Crystal, Symmetry, Functional, Result
HgAlSbTe, R3m, "ML-r2SCAN+rVV10, quasi-harmonic to first order", αV/3 at 300 K (r2SCAN) 4.9 ppm/°C
Ta4BSbPC, Pmn2_1, "ML-r2SCAN, quasi-harmonic to first order", αV/3 at 300 K (r2SCAN) 6.3 ppm/°C
Ag3Zn2F7, I4/mmm, ML-DFT-r2SCAN, orientation-averaged linear expansion coefficient α(300 K) 20.4 ppm/°C
Zr4Sc3Ge4Ir, Pnma, ML-DFT-r2SCAN, orientation-averaged linear expansion coefficient α(300 K) 9.1 ppm/°C
Gd3Y3Ag7, P-3, "ML-r2SCAN, quasi-harmonic to first order", αV/3 at 300 K (r2SCAN) 13.9 ppm/°C
Sr2Sc18In17Ga3, P-1, "ML-r2SCAN, quasi-harmonic to first order", αV/3 at 300 K (r2SCAN) 13.9 ppm/°C
P2GaTe, R-3m, "ML-r2SCAN, quasi-harmonic to first order", αV/3 at 300 K (r2SCAN) 16.1 ppm/°C
Sc6Fe16Ga7Ge, Fm-3m, "ML-r2SCAN, quasi-harmonic to first order", αV/3 at 300 K (r2SCAN) 9.1 ppm/°C
RbFrLiFeF6, P-1, "ML-r2SCAN, quasi-harmonic to first order", αV/3 at 300 K (r2SCAN) 33.3 ppm/°C
Nd4Ru6O19, I23, "ML-r2SCAN, quasi-harmonic to first order", αV/3 at 300 K (r2SCAN) 7.4 ppm/°C
Cs2PbSi, I41/a, "ML-r2SCAN, quasi-harmonic to first order", αV/3 at 300 K (r2SCAN) 28.9 ppm/°C
Pr4Al3CrO12, Im-3m, "ML-r2SCAN, quasi-harmonic to first order", αV/3 at 300 K (r2SCAN) 8.8 ppm/°C